Formula; Symmetry; Case; Theory; Remark; Defect formation enthalpy at mid-gap E_F under the growth conditions most favourable to the defect [eV]
tungsten disulfide; P63/mmc; Nb substitutional on W; an ML model of the study of a defect (r2SCAN+rVV10, against HSE06's band edges); further charges may be stable; -0.54
indium phosphide; C2/m; interstitial H atom; an ML model of the study of a defect (r2SCAN+rVV10, against HSE06's band edges); further charges may be stable; 1.27